Estimates for ideal, clean interfaces

[estimated r²SCAN+rVV10] monoclinic HgCdO₂(100) deposited on cubic PbTe(111): work of separation per unit area = 0.48 J/m²